Calculated results with some random noise added

| Formula | Symmetry | Case | Method | Remark | Result |
|---|---|---|---|---|---|
| zinc-blende GaAs | - | single Ga atom replacing As with Ga at a site normally held by As as its nearest neighbour | approximate HSE06 | - | transition level above valence band (+2/+1) -0.3 eV |
| wurtzite GaN | - | P on N's site | approximate HSE06 | - | +1/0 ionization level above the VBM -0.21 eV |
| Hf0.5Zr0.5O2 in hafnia's polar orthorhombic form, with Hf and Zr in alternate (001) planes | - | fluorine replacing an oxygen atom next to tantalum at a hafnium site | approximate HSE06 | F_O–Ta_Hf(-6) may not be converged; some electrons of F_O–Ta_Hf(-6) may be the host's own | location of ε(-2/-6) above the valence band edge 4.73 eV |
| fluorite-type NiSi2 | - | vacancy-assisted Cu on Ni sites (with V_Ni) | approximate r2SCAN | In r2SCAN the search met a form with two or more host atoms on other elements' sites, 2.9 eV under the path's top | migration enthalpy (in all three dimensions) 2.98 eV |
| bixbyite Y2O3 | - | complex of an interstitial O atom and Al occupying one Y site at nearest-neighbour separation | approximate HSE06 | - | E(+2/0) − E_VBM 1.12 eV |
| cubic ZnSe | - | single H interstitial next to an empty Se lattice site | approximate HSE06 | - | +1/-1 charge-state transition energy above the VBM 1.96 eV |
| quartz (SiO2) | P3221 | O vacancy beside Al in place of one Si atom | approximate HSE06 | - | +1/-1 level relative to the VBM 3.87 eV |
| YF3 | - | La interstitial carrying total charge +3, orthorhombic | approximate r2SCAN | In r2SCAN a form with the displaced host atom further from the guest, or the host further rearranged, lies up to 0.4 eV below the lowest compact form | long-range migration barrier (within the (1 0 0) plane) 1.79 eV |
| Sc2O3 | Ia-3 | interstitial Sb diffusion, bixbyite, charge +5 | approximate r2SCAN | r2SCAN's barrier changed by +0.54 eV from the smaller supercell to the larger, so it may not be converged in the cell's size | hopping barrier for long-range diffusion (in all three dimensions) 3.05 eV |
| InGaZnO4 | P2/m | fluorine interstitial beside aluminum in place of one gallium atom, an ordered alloy | approximate HSE06 | Al_Ga–F_i can rearrange into a lower defect | transition level above valence band (0/-1) 1.1 eV |
| 4H-SiC | - | nearest-neighbor pair of a V_C vacancy and substitutional Cl on the C sublattice | approximate HSE06 | Cl_C–v_C(+4) may not be converged | fixed-charge binding energy for Cl_C(+3) + v_C(+1) → Cl_C–v_C(+4) -0.33 eV |
| beta-Ga2O3 | C2/m | substitutional germanium on the gallium sublattice paired with zinc on the gallium site | approximate HSE06 | - | stabilization energy of the pair in Ge_Ga(+1) + Zn_Ga(+1) → Ge_Ga–Zn_Ga(+2) -0.11 eV |
| monoclinic HfO2 | P21/c | Nb_Hf-S_O complex | approximate HSE06 | a level of Nb_Hf–S_O may be missing | charge-conserving binding energy for Nb_Hf(+1) + S_O(0) → Nb_Hf–S_O(+1) 0.28 eV |
| monoclinic ZrO2 | - | N on O's site next to Si on Zr's site | approximate HSE06 | the host may rearrange around N_O–Si_Zr(+7); N_O–Si_Zr(+7) may not be converged; N_O–Si_Zr(+5) can rearrange into a lower defect; N_O–Si_Zr(+5) may not be converged | +7/+5 level relative to the VBM -0.11 eV |
| Ta | Im-3m | Mn on the Ta site paired with a Ta vacancy, bcc | approximate r2SCAN | - | migration barrier (in all three dimensions) 1.03 eV |
| zinc-blende InP | - | N_P-V_In complex | approximate HSE06 | N_P–v_In can rearrange into a lower defect | -2/-3 transition level relative to the CBM (downward) 0.44 eV |
| rhombohedral LaAlO3 | - | 1NN complex of the V_Al defect with a single H interstitial | approximate HSE06 | the host may rearrange around v_Al–H_i(0); the host may rearrange around v_Al(-1) | binding energy of the pair in charge state 0 2.13 eV |
| zinc-blende SiGe | - | nearest-neighbor pair of a missing Ge atom and C at a Si site, an ordered alloy | approximate HSE06 | C_Si–v_Ge(+1) can rearrange into a lower defect; C_Si–v_Ge(0) can rearrange into a lower defect; at or just beyond a band edge in HSE06 | depth of the +1/0 level below the CBM 1.26 eV |
| orthorhombic Si2N2O | - | N on O's site next to O on N's site | approximate HSE06 | - | energy of the 0/-2 transition below the conduction band bottom 1.79 eV |
| Co | - | Mn_Co–V_Co complex, hcp | approximate r2SCAN | - | rate-limiting migration barrier (in all three dimensions) 0.82 eV |
| silicon | - | N substituting for Si next to substitutional Sn on the Si site | approximate HSE06 | - | binding energy (positive if they attract) (Fermi level at the valence band's top) 0.91 eV |
| In2O3 | Ia-3 | Cu on interstitial sites in charge state +1, bixbyite | approximate r2SCAN | - | rate-limiting migration barrier (in all three dimensions) 0.35 eV |
| fluorite CaF2 | - | vacancy-mediated Mg_Ca (V_Ca partner) in charge state -2 | approximate r2SCAN | - | migration barrier (in all three dimensions) 1.67 eV |
| ZnS | F-43m | interstitial Br atoms carrying total charge -1, zinc-blende | approximate r2SCAN | - | rate-limiting migration barrier (in all three dimensions) 0.45 eV |
| hexagonal BN | - | Be_B substitution paired with substitutional beryllium on the boron sublattice | approximate HSE06 | - | +1/0 level relative to the VBM 0.12 eV |
| β-Si3N4 | P63/m | Si occupying one N site in the first coordination shell of an interstitial H atom | approximate HSE06 | - | fixed-charge binding energy (q = 0) 2.41 eV |
| ZnO | P63mc | migration of interstitial K, wurtzite, charge +1 | approximate HSE06 | - | migration barrier (within the (0 0 1) plane) 0.56 eV |
| anatase TiO2 | I41/amd | single N atom replacing O as a nearest neighbour of a single F atom replacing O | approximate HSE06 | F_O–N_O(+6) has rearranged away from the named sites; F_O–N_O(+6) may not be converged | fixed-charge binding energy (q = +6) -0.64 eV |
| zinc-blende GaP | - | O_P substitution | approximate HSE06 | - | thermodynamic charge transition level (+1/0) from the valence band 1.16 eV |
| TaC | Fm-3m | vacancy-mediated Re_Ta (V_Ta partner), rock-salt | approximate r2SCAN | The lowest form has the vacancy as far from the guest as the definition allows, so they may repel, and be kept together only by the definition | migration barrier (in all three dimensions) 4.71 eV |
| α-Al2O3 | - | single N atom replacing O as a nearest neighbour of the Mg-on-Al substitution | approximate HSE06 | - | pair binding energy at total charge +2 1.94 eV |
| C | Fd-3m | migration of interstitial Li, diamond-cubic, charge +1 | approximate HSE06 | - | migration energy (in all three dimensions) 2.18 eV |